| Formula | Space group | System | Method | Remark | Result |
|---|---|---|---|---|---|
| Sr2Pt3O8 | R-3m | - | ML-r2SCAN | - | r2SCAN electronic dielectric constant 5.31 |
| 1L WSe2/Pt3Sn(111) | - | - | ML-r²SCAN+rVV10 | - | rigid work of separation 0.79 J m-2 |
| Ir(001) on a BeO(11−20) substrate | - | - | ML-r²SCAN+rVV10 with HSE06 band edges | - | Schottky barrier to the conduction band 5.68 eV |
| Fm-3m CaF2(110) on P-3m1 SrMg2N2(10-11), fit 3 | - | - | ML-r²SCAN+rVV10 | this method failed a lab check | work of separation per unit area 0.82 J m-2 |
| BaZrO3(100) contacted by Ca(111), fit 3 | - | - | ML-r²SCAN+rVV10 with HSE06 band edges | this method failed a lab check | Schottky barrier to the conduction band 0.10 eV |
| Al3Te5 | P-1 | (001) surface, from the bulk band edges | ML-HSE06 | - | E_vac − E_VBM 5.25 eV |
| 1L ZrS3/ZrSiSe | - | - | ML-r²SCAN+rVV10 with HSE06 band edges | this method failed a lab check | Schottky barrier to the conduction band 0.29 eV |
| Y2Pd3AgSi4 | P-4m2, tetragonal | - | ML-r2SCAN | - | Drude plasma frequency calculated with r2SCAN 5.23 eV |
| Hf3Ir/a-ZrO2, with 2 O/nm² at the interface | - | - | ML-r2SCAN | a learned potential made the glass | unrelaxed work of adhesion 4.42 J m-2 |
| Sc2W3N6 | P63/mcm, hexagonal | titanium on the tungsten site (Ti_{W}) | an ML model of the study of a defect (r²SCAN, against HSE06's band edges) | further charges may be stable | ΔHf of the defect at EF = E_VBM + Eg/2 in its most favorable growth limit 0.22 eV |
| Zr2InSb | P63/mmc, hexagonal | neutral antimony vacancy defect (Vac_{Sb}), Sb-rich regime | ML-LDA | - | formation enthalpy 4.13 eV |
| V3WZn4 | R3 | - | ML-r2SCAN | - | shear modulus 65 GPa |